Estimates for ideal, clean interfaces

Task: estimate the ML-r2SCAN+rVV10 result for CsICl2(01-12) (R-3m) with a Nb(110) (Im-3m) overlayer (remark: this method failed a lab check: work of separation).
Answer: work of separation W_sep 2.64 J m-2

Task: estimate the ML-r2SCAN+rVV10 result for Fd-3m LaNi2(110) on F-43m ZnTe(110) (remark: this method failed a lab check: work of separation).
Answer: work of separation W_sep 1.8 J m-2

Task: estimate the ML-r2SCAN+rVV10 result for Fm-3m AgBr(110) on Fd-3m Ca2Ta2O7(110).
Answer: work of separation W_sep 0.42 J m-2

Q: What does ML-r2SCAN+rVV10 give for I4/mmm Ba2HfS4(001) on Fm-3m Ar(100)?
A: The work of separation W_sep is 0.09 J m-2.

Task: estimate the ML-r2SCAN+rVV10 result for Cr2O3(01-12) (R-3c) with a NiSi2(110) (Fm-3m) overlayer (remark: this method failed a lab check: work of separation).
Answer: work of separation W_sep 1.42 J m-2

Task: estimate the ML-r2SCAN+rVV10 result for DyH2(111) (Fm-3m) with a HfIr3(111) (Pm-3m) overlayer.
Answer: work of separation W_sep 3.04 J m-2

Task: estimate the ML-r2SCAN+rVV10 result for RbSmSe2(0001) (R-3m) with a SiTe2(0001) (P-3m1) overlayer (remark: this method failed a lab check: work of separation).
Answer: work of separation W_sep 0.31 J m-2

Q: What does ML-r2SCAN+rVV10 give for Ni3P(100) (I-4) with a Cu(111) (Fm-3m) overlayer?
A: The work of separation W_sep is 3.15 J m-2.

Q: What does ML-r2SCAN+rVV10 give for MgBr2(0001) (P-3m1) with a HfO2(10-1) (P2_1/c) overlayer?
A: The work of separation W_sep is 0.29 J m-2.

Q: What does ML-r2SCAN+rVV10 give for ScAl3(111) (Pm-3m) with a Ni3C(01-12) (R-3c) overlayer?
A: The work of separation W_sep is 4.09 J m-2.

Q: What does ML-r2SCAN+rVV10 give for MgSiAs2(001) (I-42d) with a ThSe(100) (Fm-3m) overlayer (remark: this method failed a lab check: work of separation)?
A: The work of separation W_sep is 1.23 J m-2.

Q: What does ML-r2SCAN+rVV10 give for P42/mnm MgF2(110) on Fm-3m CeO2(110)?
A: The work of separation W_sep is 0.78 J m-2.